Estimates, from a fitted model

# ML-estimated fundamental band gap [electron volts]; ML-estimated incompressibility [GPa]
Ga₆AlS₁₀ | 3.25, 46.8
Pr₃As₃Se₅ | 0.91, 60
HgOCl | 2.77, 29.5
YLiRb₂Cl₆ | 7.24, 21.8
Sn2SbO1.75Se0.25I3 | 1.66, 19.8
Sb₀.₀₈Bi₀.₉₂SeI | 1.32, 22.3
K₂RbBr₂I₀.₆₇Cl₀.₃₃ | 6.17, 14.3
Tl2CdSe4 | 1.02, 30.0
copper antimony ditelluride (CuSbTe₂) | 0.56, 37.7
Bi₀.₄Sb₁.₆HgSe₅ (Pnma) | 1.00, 30.8
VBaLiO₄ | 3.65, 58
Nb₀.₈₃Ti₀.₁₇S₃ | 1.04, 32.7
Ti₀.₁CuC₀.₉SI₀.₀₄N | 2.89, 32.2
RbH₄Br₀.₁I₀.₉O₂ | 4.79, 14.1
RbCuPS3 (Cmcm) | 2.53, 24.6
ZnAl₄Y₀.₂₄Sb₃.₇₆S | 1.26, 55